Surrogate-model predictions

Calculations on Fd-3m LaRu2(100) on P21/c ZnAs2(100) with ML-r²SCAN+rVV10 (remark: this method failed a lab check: work of separation) yield an interface separation energy of 2.71 J m-2.

Calculations on CuSe2 (010)/Sn (100) with ML-r²SCAN+rVV10 yield an interface separation energy of 0.61 J m-2.